Machine-learning estimates, not calculations

| Crystal | Symmetry | System | Functional | Result |
|---|---|---|---|---|
| wurtzite AlN | - | Ta atom occupying an Al site beside a Hf atom occupying an Al site | estimated HSE06 | binding energy of the +3 complex -1.02 eV |
| rutile SnO2 | P42/mnm | Cu at an interstitial site adjacent to one Al atom in place of a host Sn atom | estimated HSE06 | fixed-charge binding energy (q = +2) 1.42 eV |
| β-Ga2O3 | C2/m | Mo_Ga substitutional defect directly beside substitutional Si on the Ga site | ML-estimated HSE06 | binding energy (positive if they attract) (between neutral defects) 0 eV |
| monoclinic ZrO2 | P21/c | 1NN complex of Zn occupying one Zr site with Al on the Zr sublattice | ML-estimated HSE06 | complex binding energy, Al_Zr(0) + Zn_Zr(+1) → Al_Zr–Zn_Zr(+1) 1.26 eV |